Machine-learning estimates, not calculations

## Fm-3m CoSi2(110) on P63/mmc Ti2GaC(10-10)
ML-predicted r2SCAN+rVV10 results
interface separation energy: 2.15 J m-2

## tetragonal Pb2ZrTiO6(100) [perovskite (110)]/tetragonal CdSnP2(110) interface
ML-predicted r2SCAN+rVV10 results
interface separation energy: 1.05 J m-2

## P42/mnm IrO2(110) on R-3 Mo3Te4(10-11)
ML-predicted r2SCAN+rVV10 results
interface separation energy: 1.12 J m-2

## cubic HoTe(100)/cubic AlP(100) interface
ML-predicted r2SCAN+rVV10 results
remark: this method failed a lab check: work of separation
interface separation energy: 1.22 J m-2

## Be(0001) on top of CaMoO4(001) (scheelite structure)
ML-predicted r2SCAN+rVV10 results
remark: this method failed a lab check: a work of adhesion's change between two substrates
work of interfacial separation per unit area: 0.51 J m-2

## tetragonal NbTe4(100)/wurtz-stannite AgCd2GaS4(100) interface
ML-predicted r2SCAN+rVV10 results
remark: this method failed a lab check: work of separation
interface separation energy: 0.48 J m-2

## 3C-Ag(110)/rhombohedral KErS2(0001) interface
ML-predicted r2SCAN+rVV10 results
remark: this method failed a lab check: work of separation
interface separation energy: 0.33 J m-2

## Ag(111) on Al2SiO5(101) (andalusite structure)
ML-predicted r2SCAN+rVV10 results
remark: this method failed a lab check: a work of adhesion's change between two substrates
work of interfacial separation per unit area: 0.55 J m-2

## tetragonal GeO2(110)/orthorhombic Zn2SnO4(001) [spinel (100)] interface
ML-predicted r2SCAN+rVV10 results
interface separation energy: 1.4 J m-2

## La(001) on top of B-terminated MgB2(0001) (aluminium diboride structure)
ML-predicted r2SCAN+rVV10 results
remark: this method has passed no lab check, and failed one on pairs that react
work of interfacial separation per unit area: 4.25 J m-2

## monoclinic CoGe(001)/CuAu-I-type MnPt(001) interface
ML-predicted r2SCAN+rVV10 results
interface separation energy: 4.2 J m-2

## Pm-3m PrHg(100) on Fm-3m Au(100)
ML-predicted r2SCAN+rVV10 results
interface separation energy: 2.97 J m-2

## cubic YMg(100)/trigonal ZrSe2(0001) interface
ML-predicted r2SCAN+rVV10 results
remark: this method failed a lab check: work of separation
interface separation energy: 2.08 J m-2

## P-62m TaN(10-10) on P-6m2 MoP(0001)
ML-predicted r2SCAN+rVV10 results
interface separation energy: 4.81 J m-2

## cubic BaSnO3(100)/rhombohedral AgScO2(01-12) interface
ML-predicted r2SCAN+rVV10 results
interface separation energy: 1.2 J m-2

## face-centered cubic Au(111)/orthorhombic TiGe2(001) interface
ML-predicted r2SCAN+rVV10 results
interface separation energy: 2.26 J m-2